Machine-learning estimates, not calculations

[estimated r2SCAN+rVV10] film of orthorhombic PtGe(101) on hexagonal PdTe(0001): ideal work of separation = 2.21 J/m²